Estimates for ideal, clean interfaces

compound  theory  remark  W$_{sep}$ [J m⁻²]
Zr(10-11) on Pd$_{5}$B$_{2}$(100)  ML-estimated r²SCAN+rVV10  -  3.93
CuAl$_{2}$(110) on YZn(100)  ML-estimated r²SCAN+rVV10  -  2.73
P6/mmm ThNi2(10-10) on P-4m2 CdZnTe2(100) [zincblende (110)]  ML-estimated r²SCAN+rVV10  this method failed a lab check: work of separation  1.78
Pm-3m PrMg(110) on P42/mnm Ti2N(110)  ML-estimated r²SCAN+rVV10  -  2.29
Ni$_{3}$Se$_{2}$(10-11) on KF(100)  ML-estimated r²SCAN+rVV10  this method failed a lab check: work of separation  0.25
TbZn(100) on TaO$_{2}$(100)  ML-estimated r²SCAN+rVV10  -  2.65
Cu$_{3}$Au(111) on NbB(010) (CrB structure)  ML-estimated r²SCAN+rVV10  this method has passed no lab check, and failed one on pairs that react  3.55
P-3m1 BaMg2P2(0001) on R-3m KPrO2(0001)  ML-estimated r²SCAN+rVV10  -  0.33
TaO$_{2}$(100) on Ca$_{4}$Bi$_{2}$O(001)  ML-estimated r²SCAN+rVV10  this method failed a lab check: work of separation  0.93
P42/mnm RuO2(110) on P63/mmc PtSn(10-11)  ML-estimated r²SCAN+rVV10  -  2.04
I-42m Cu2CdGeTe4(001) on Fm-3m PbS(100)  ML-estimated r²SCAN+rVV10  -  0.54
Sb(0001) on Ti2N(111) (anti-rutile structure)  ML-estimated r²SCAN+rVV10  this method has passed no lab check, and failed one on pairs that react  1.47